Properties predicted by machine learning

ML-r2SCAN+rVV10 predicts that Ba₃TiN₃H (Cmcm, #63) has an E_form of -1.13 eV per atom. ML-r2SCAN+rVV10 gives SrLaInS₄ (strontium lanthanum indium sulfide) (P2₁, #4) an E_form of -1.88 eV per atom.